Predictions of a model fitted to DFT for real and hypothetical materials.

## film of NbRu(101) on GaSb(100)
ML-r2SCAN+rVV10 with HSE06 band edges results
remark: this method failed a lab check
electron injection barrier: 0.57 eV

## CMoY in P3m1, no. 156, neutral C-site vacancy, C-rich growth conditions
ML-r2SCAN results
E_f: 1.84 eV

## ZnₓCd₁₋ₓSe (x = 0.1875)/GaAs₁₋ₓSbₓ (x = 0.75) heterostructure on a (110) CdSe substrate
ML-HSE06 + SOC results
remark: this method failed a lab check
VBO (Zn₀.₁₈₇₅Cd₀.₈₁₂₅Se relative to GaAs₀.₂₅Sb₀.₇₅): -1.39 eV

## O₄Pa₂S in R3̄m, no. 166
ML-r2SCAN results
estimated bandgap: 1.51 eV

## MgO₆Sb₂ in Pbcn, no. 60
ML-r2SCAN results
remark: without LO-TO splitting
top zone-centre optical mode: 787 cm^-1

## AlCs₂O₂₄RbSc₂Se₆ (101̄) in P1̄, no. 2
ML-r2SCAN results
surface formation energy: 0.37 J/m^2

## P₄SSc₅ in I4/m, no. 87
ML-r2SCAN results
modulus of rigidity: 74 GPa

## Cd₂Pd in P6₃/mmc, no. 194
ML-r2SCAN results
bulk modulus B: 99 GPa

## MgSc2TiS6 in R-3, (0001) surface
ML-r2SCAN+rVV10 results
E_vac − E_VBM: 6.25 eV

## film of TiSb₂(112) on Bi₄Si₃O₁₂(100)
ML-r2SCAN+rVV10 with HSE06 band edges results
remark: this method failed a lab check
electron injection barrier: 1.99 eV

## Cu₆Ge₅ in C2/c, no. 15
ML-r2SCAN, quasi-harmonic to first order results
direction-averaged linear expansion coefficient α_L(300 K) computed with the r2SCAN functional: 17.8 ×10⁻⁶ K⁻¹

## CaSiO3 in Pnma, (001) surface
an ML model of the study of adsorption in HSE06+D4 (starting from r2SCAN's structures) results
adsorption energy E_ads of OH calculated using HSE06 with the D4 dispersion correction: 1.35 eV

## Ca₃O₄Zn in Pmmm, no. 47
ML-r2SCAN results
hole effective mass m_p*: 1.59 m_0

## C₃Ir₃PaRbS₂Sc in P3m1, no. 156
ML-r2SCAN results
formation energy: -0.75 eV atom⁻¹

## Cs2PuB2O7 in C2/c
ML-r2SCAN results
hole effective mass m_p*: 10.2 m_0

## VCoSi/CdS(0001) Schottky junction
ML-r2SCAN results
energy per unit interface area: 1.26 J/m^2